* CuOBN in P-1, No. 2: ML-r2SCAN compression modulus 104 GPa
* ordered W0.5Mo0.5B2 in P-6m2, No. 187: ML-r2SCAN compression modulus 317 GPa
* Ir3Hf2Y2 in R-3m, No. 166: ML-r2SCAN compression modulus 137 GPa
* La8MgGe2Pt3Au2 in Pc, No. 7: ML-r2SCAN compression modulus 66 GPa